Machine-learning estimates (not first-principles results).

When ScTc3O12 (Cmm2) is calculated with ML-r2SCAN shifted to the HSE06 gap, the 589 nm refractive index is 2.16.

We ran ML-r2SCAN shifted to the HSE06 gap on tetragonal Rb4U5O15 (rubidium uranium oxide) (#123) and found that its 589 nm refractive index is 2.12.

When monoclinic SbAs3Te6 (#11) is calculated with ML-r2SCAN shifted to the HSE06 gap, the 589 nm refractive index is 5.27.

When Bi12GeO20 (I23) is calculated with ML-r2SCAN shifted to the HSE06 gap, the 589 nm refractive index is 2.43.

When rhombohedral Ca5MnS6 (calcium manganese sulfide) (#160) is calculated with ML-r2SCAN+rVV10 shifted to the HSE06 gap, the 589 nm refractive index is 2.27.

When orthorhombic BaCdSiSe4 (#43) is calculated with ML-r2SCAN+rVV10 shifted to the HSE06 gap, the 589 nm refractive index is 2.47.

We ran ML-r2SCAN+rVV10 shifted to the HSE06 gap on trigonal RaLa3Al2H3O10 (#164) and found that its 589 nm refractive index is 1.92.

We ran ML-r2SCAN+rVV10 shifted to the HSE06 gap on C16H8O10Sc2 (I4122) and found that its 589 nm refractive index is 1.76.

We ran ML-r2SCAN shifted to the HSE06 gap on orthorhombic Rb4NaAg7F12 (rubidium sodium silver fluoride) (#36) and found that its 589 nm refractive index is 1.72.

When Ag2HgPoTe3S (Cm) is calculated with ML-r2SCAN+rVV10 shifted to the HSE06 gap, the 589 nm refractive index is 3.99.

We ran ML-r2SCAN+U shifted to the HSE06 gap on tetragonal Al3MoO6 (aluminum molybdenum oxide) (#85) and found that its 589 nm refractive index is 1.92.

We ran ML-r2SCAN+U+rVV10 shifted to the HSE06 gap on monoclinic Zn3OF11 (#4) and found that its 589 nm refractive index is 2.07.